Surrogate-model predictions for real and hypothetical materials:

| compound | symmetry | method | Poisson ratio |
|---|---|---|---|
| rhombohedral Au1 C14 Hf3 Nb16 Si1 | No. 160 | ML-r2SCAN meta-GGA | 0.269 |
| triclinic Ga1 Na2 S4 Y1 | No. 1 | ML-r2SCAN meta-GGA | 0.288 |
| Co3S8 | R-3 | ML-r2SCAN meta-GGA | 0.211 |
| Tb4Hf10Mn3TePd18 | C2/m | ML-r2SCAN meta-GGA | 0.349 |
| orthorhombic Au5 Ba7 Hg1 Zn5 | No. 25 | ML-r2SCAN meta-GGA | 0.352 |
| monoclinic strontium magnesium tungstate | No. 12 | ML-r2SCAN meta-GGA | 0.292 |
| hexagonal La2 Sb2 Y1 | No. 194 | ML-r2SCAN meta-GGA | 0.274 |
| orthorhombic Al4 Mg1 N2 Sr1 | No. 67 | ML-r2SCAN meta-GGA | 0.227 |
| rhombohedral Al4 Cu2 Ir2 Si1 Zr2 | No. 166 | ML-r2SCAN meta-GGA | 0.295 |
| Nb12WO33 | C2 | ML-r2SCAN meta-GGA | 0.329 |
| orthorhombic As2 F12 O4 Te2 Zn1 | No. 43 | ML-r2SCAN meta-GGA | 0.280 |
| trigonal Ni1 O6 Pb2 Pu1 | No. 143 | ML-r2SCAN meta-GGA | 0.312 |
| hexagonal C6 Cu1 Os1 Ta4 | No. 189 | ML-r2SCAN meta-GGA | 0.276 |
| Zr2V3Nb | R-3c | ML-r2SCAN meta-GGA | 0.407 |
| tetragonal Ag6 As2 Ba1 | No. 123 | ML-r2SCAN meta-GGA | 0.354 |
| tetragonal Ga1 Ru1 | No. 123 | ML-r2SCAN meta-GGA | 0.311 |